{"compound": "glassy Sb12Te42Se46 (at.%)", "method": "ML-r2SCAN+rVV10", "remark": "a learned potential made the glass", "Young's modulus [GPa]": 17.8}
{"compound": "Rb2CN2 (rubidium cyanamide)", "space_group": "C2/m", "method": "ML-r2SCAN+rVV10", "electron effective mass [electron masses]": 0.58}
{"compound": "HfSn on GaN(000-1)", "method": "ML-r2SCAN", "interface energy [J/m²]": -0.32}
{"compound": "B-ended aluminium diboride-type ScB2(0001) with a NiAl(110) overlayer", "method": "ML-r2SCAN+rVV10", "remark": "this method failed a lab check", "work of separation [J/m²]": 4.34}
{"compound": "Sr3RuSb3", "space_group": "C2/m", "method": "ML-r2SCAN", "shear modulus [GPa]": 22.2}
{"compound": "glassy (Y2O3)0.218(La2O3)0.19(SiO2)0.366(TiO2)0.225", "method": "ML-r2SCAN+rVV10", "remark": "a learned potential made the glass", "Young's modulus [GPa]": 92}
{"compound": "litharge-type SnO(001) with a Rh(001) overlayer", "method": "ML-r2SCAN+rVV10", "remark": "this method failed a lab check", "work of separation [J/m²]": 2.54}
{"compound": "Zr5Sc5CoSb6Pt", "space_group": "P6_3/mcm", "method": "ML-r2SCAN", "remark": "without LO-TO splitting", "highest zone-center phonon [cm⁻¹]": 283}
{"compound": "Al2GeTe4", "space_group": "P4_2/nmc", "system": "(201) facet", "method": "ML-r2SCAN+D4", "ionization energy [eV]": 5.22}
{"compound": "ScAl3C3(0001)/LiCl(100)", "method": "ML-r2SCAN+rVV10", "remark": "this method failed a lab check", "work of separation [J/m²]": 0.65}
{"compound": "Li2Co(H2P2O7)2·4H2O", "space_group": "P2_1/m", "method": "ML-r2SCAN+U+rVV10", "formation energy [eV per atom]": -1.76}
{"compound": "bilayer Sr2FeO3Cl", "method": "ML-r2SCAN+rVV10", "remark": "this method failed a lab check", "work of separation [J/m²]": 0.349}